# Output of a DFT surrogate (not first-principles results)

Within ML-r²SCAN, Mg4PdPt5 [P4/mmm, No. 123] is found to have a CIELAB lightness of 82.7.
C7H6Be4Se [P-1, No. 2] was studied in ML-r²SCAN+rVV10 shifted to the HSE06 gap, where its predicted absorption onset energy minus bandgap equals 0.322 eV.